A fitted model's guesses (not calculations)

We ran ML-r2SCAN on Ti2Pd on InAlP2(001) and found that its areal energy density of the interface is -0.3 J/m².
We ran ML-r2SCAN on the (121) surface of La3Mg4Rh4 in Immm and found that its specific surface energy is 1.0 J/m².
When Ba2Rh3Sn5 in Ibam is calculated with ML-r2SCAN, the ħω_p is 2.5 eV.
We ran an ML model of the study of adsorption in HSE06+D4 (starting from r2SCAN's structures) on a monoclinic Bi8Ag7S15(001) slab in Pm, monoclinic and found that its HSE06+D4 adsorption energy of hydrogen is -0.3 eV.
We ran ML-r2SCAN+rVV10 with HSE06 band edges on Fm-3m PbSe(100) on P42/mnm MgF2(100) and found that its hole barrier from the film into the substrate is 6.7 eV.
When an orthorhombic TmIrGe(001) slab in Pnma, orthorhombic is calculated with ML-RPBE, the energy of hydrogen adsorption with the revised Perdew–Burke–Ernzerhof (RPBE) functional is -0.5 eV.
When PtSb (10-10) (P63/mmc) grown on HfRu (100) (Pm-3m) is calculated with ML-r2SCAN+rVV10 (remark: this method failed a lab check), the interfacial work of separation is 3.1 J/m².
We ran ML-r2SCAN+rVV10 on monolayer BiOBr on PtTe and found that its rigid work of separation is 0.2 J/m².